| compound | theory | remark | conduction-band edge of the second layer above that of the first layer [eV] |
|---|---|---|---|
| GaSb/Cd0.8125Zn0.1875Se heterostructure, coherently strained to (001)-oriented In0.8125Al0.1875As | ML-HSE06 + spin-orbit coupling | this method failed a lab check | -0.72 |